Within ML-hybrid DFT (HSE06), praseodymium scandium tantalum oxide (PrSc2Ta3O12) (P1) is found to have a high-frequency dielectric constant of 4.45.

Pb2HgTeO6 (R-3m) was studied in ML-hybrid DFT (HSE06), where its high-frequency dielectric constant equals 5.14.

Gd2Sn2O7 (gadolinium stannate) (Cmc2_1) was studied in ML-hybrid DFT (HSE06), where its high-frequency dielectric constant equals 3.97.

K2Y3Nb3Ag3F21 (P-1) was studied in ML-r2SCAN and HSE06, where its high-frequency dielectric constant equals 2.58.

Within ML-DFT (r2SCAN), Sr2MgB6O12 (P-3) is found to have a high-frequency dielectric constant of 2.73.

Na3GaF6 (P21/c) was studied in ML-hybrid DFT (HSE06), where its high-frequency dielectric constant equals 1.91.

Within ML-DFT (r2SCAN), bismuth molybdenum tantalum oxide (BiMoTaO6) (P4_2nm) is found to have an ion-clamped dielectric constant (r²SCAN) of 7.76.

Within ML-r2SCAN and r2SCAN+rVV10, barium strontium lithium phosphide (BaSrLi2P2) (P6_3/mmc) is found to have a high-frequency dielectric constant of 7.20.

Within ML-DFT (r2SCAN), Gd5O2NS4 (C2/m) is found to have a high-frequency dielectric constant of 6.05.

Ba5(PO4)3F (barium fluoride phosphate) (P6_3/m) was studied in ML-DFT (r2SCAN), where its high-frequency dielectric constant equals 2.83.

C2H14F2Fe2N2O10S2 (P-1) was studied in ML-r2SCAN+U+rVV10 and HSE06, where its high-frequency dielectric constant equals 2.56.

Within ML-DFT (r2SCAN), InSbO4 (indium antimonate) (P2_1/c) is found to have a high-frequency dielectric constant of 4.22.

Within ML-hybrid DFT (HSE06), titanium lead oxide (TiPb3O8) (Ia-3) is found to have a high-frequency dielectric constant of 6.06.

Within ML-r2SCAN and r2SCAN+rVV10, K3Sc3PoSe5 (P2_1/m) is found to have a high-frequency dielectric constant of 6.47.

Within ML-hybrid DFT (HSE06), lanthanum bismuth oxide (LaBiO3) (R3) is found to have a high-frequency dielectric constant of 4.39.

Rb2Na3ScAlF11 (P2_1/m) was studied in ML-DFT (r2SCAN), where its high-frequency dielectric constant equals 1.97.

Within ML-DFT (r2SCAN), PrBi2O4Br (P2/c) is found to have a high-frequency dielectric constant of 5.17.

P2O5 (P4/n) was studied in ML-DFT (r2SCAN), where its ion-clamped dielectric constant (r²SCAN) equals 2.74.

Zn2Si3As3P4 (Cmcm) was studied in ML-DFT (r2SCAN), where its ion-clamped dielectric constant (r²SCAN) equals 11.1.

silver zinc aluminum selenide (AgZn2AlSe4) (I-42m) was studied in ML-DFT (r2SCAN), where its high-frequency dielectric constant equals 6.35.

Within ML-hybrid DFT (HSE06), ZrGe7O16 (Immm) is found to have a high-frequency dielectric constant of 3.96.

barium magnesium scandium oxide (Ba4MgSc2O8) (Pccm) was studied in ML-hybrid DFT (HSE06), where its high-frequency dielectric constant equals 3.71.

SrCd2Cu6Si3O12 (Pbcn) was studied in ML-hybrid DFT (HSE06), where its high-frequency dielectric constant equals 3.65.